Machine-learning estimates, not calculations

| Crystal | Functional | Remark | Work of separation [J/m²] |
|---|---|---|---|
| InP (110) with a TaB₂ (10-11) overlayer | surrogate r2SCAN+rVV10 | this method failed a lab check: work of separation | 1.47 |
| Pm-3m FeRh(110) on I4/mmm Ba2ZrS4(001) | surrogate r2SCAN+rVV10 | this method failed a lab check: work of separation | 1.31 |
| TiAl (110) with a Cr₅B₃ (112) overlayer | surrogate r2SCAN+rVV10 | - | 4.25 |
| Li₂ZrF₆ (10-10) with a NaH (100) overlayer | surrogate r2SCAN+rVV10 | - | 0.42 |
| P63/mmc V2AlC(10-10) on Fm-3m NaBr(110) | surrogate r2SCAN+rVV10 | this method failed a lab check: work of separation | 0.37 |
| I41md TaAs(001) on P213 OsSi(100) | surrogate r2SCAN+rVV10 | this method failed a lab check: work of separation | 5.64 |
| ZrGe₂ (001) with a TmMg (100) overlayer | surrogate r2SCAN+rVV10 | - | 2.7 |
| PtTe (0001) with a ScSb (100) overlayer | surrogate r2SCAN+rVV10 | - | 0.53 |
| HfSiS (001) with a Hf₂Te (001) overlayer | surrogate r2SCAN+rVV10 | - | 0.88 |
| Fd-3m LaPt2(111) on P63/mmc Ta3AlC2(0001) | surrogate r2SCAN+rVV10 | - | 3.58 |
| LaTe (100) with a Nb₃S₄ (11-20) overlayer | surrogate r2SCAN+rVV10 | - | 1.18 |
| BaSnF₆ (10-10) with a LaN (100) overlayer | surrogate r2SCAN+rVV10 | - | 0.67 |
| Mo (110) with a MgAg (110) overlayer | surrogate r2SCAN+rVV10 | - | 2.96 |
| Fm-3m Cu(100) on Cmcm ScSi(010) | surrogate r2SCAN+rVV10 | - | 2.49 |
| Fm-3m DyH2(111) on Fm-3m Ir(110) | surrogate r2SCAN+rVV10 | - | 3.77 |
| PrSF (001) with a WC (10-11) overlayer | surrogate r2SCAN+rVV10 | this method failed a lab check: work of separation | 2.03 |